Machine-learning estimates, not calculations

| Crystal | Functional | Remark | Work of separation [J/m²] |
|---|---|---|---|
| P63/mmc Dy(0001) on Fm-3m PrH2(110) | ML-r2SCAN+rVV10 | - | 1.88 |
| tetragonal BiOF (001)/monoclinic YTaO4 (001) interface | ML-r2SCAN+rVV10 | - | 1.26 |
| NaCl-type InTe (110)/rhombohedral ZnGeO3 (0001) interface | ML-r2SCAN+rVV10 | this method failed a lab check: work of separation | 0.68 |
| cubic FeNi3 (111)/monoclinic XeF3 (10-1) interface | ML-r2SCAN+rVV10 | this method failed a lab check: work of separation | 2.9 |
| B2 HoHg (100)/orthorhombic ZnSiN2 (010) interface | ML-r2SCAN+rVV10 | this method failed a lab check: work of separation | 3.31 |
| cubic TbHg (100)/B1 NdS (100) interface | ML-r2SCAN+rVV10 | - | 1.92 |
| t-HfO2 (100)/polar orthorhombic ZrO2 (110) interface | ML-r2SCAN+rVV10 | - | 3.89 |
| NiAl (110)/LiGaO2 (100) | ML-r2SCAN+rVV10 | this method failed a lab check: a work of adhesion's change between two substrates | 1.89 |
| cubic La (111)/tetragonal FePt (001) interface | ML-r2SCAN+rVV10 | - | 3.76 |
| orthorhombic Gd3GaO6 (110)/hexagonal CaIn2P2 (0001) interface | ML-r2SCAN+rVV10 | - | 0.83 |
| hexagonal Re (10-10)/orthorhombic Cu2SnTe3 (010) interface | ML-r2SCAN+rVV10 | - | 2.14 |
| hexagonal Hf5Si3 (0001)/rhombohedral YOF (01-12) interface | ML-r2SCAN+rVV10 | this method failed a lab check: work of separation | 1.62 |
| 3C-Ag (111)/orthorhombic Ir3Si4 (100) interface | ML-r2SCAN+rVV10 | - | 2.19 |
| orthorhombic Cu2SnTe3 (010)/tetragonal Ba2PbO4 (001) interface | ML-r2SCAN+rVV10 | this method failed a lab check: work of separation | 0.62 |
| Fddd TiGe2(001) on P63/mmc SrCuAs(11-20) | ML-r2SCAN+rVV10 | this method failed a lab check: work of separation | 1.41 |
| monoclinic Ni3Sn4 (100)/hexagonal InGaO3 (10-12) interface | ML-r2SCAN+rVV10 | this method failed a lab check: work of separation | 1.54 |
| hexagonal Hf5Si3 (10-10)/hexagonal Mg (10-10) interface | ML-r2SCAN+rVV10 | - | 2.47 |
| La (001)/AlPO4 (10−12) | ML-r2SCAN+rVV10 | this method failed a lab check: a work of adhesion's change between two substrates | 1.27 |
| I4/mcm Fe2B(101) on Fm-3m ErAs(100) | ML-r2SCAN+rVV10 | - | 2.19 |
| orthorhombic Hf3AlN (010)/CaCu5-type ThIr5 (11-21) interface | ML-r2SCAN+rVV10 | - | 5.48 |
| tetragonal Zr5Te4 (110)/tetragonal BiOBr (001) interface | ML-r2SCAN+rVV10 | this method failed a lab check: work of separation | 0.58 |
| P4132 Nb3Al2C(100) on P-421m AgYTe2(100) | ML-r2SCAN+rVV10 | this method failed a lab check: work of separation | 1.76 |
| Hf (0001)/TiC (001) | ML-r2SCAN+rVV10 | this method has passed no lab check, and failed one on pairs that react | 3.53 |
| cubic LaTe (100)/tetragonal Ba2ZnN2 (101) interface | ML-r2SCAN+rVV10 | this method failed a lab check: work of separation | 0.45 |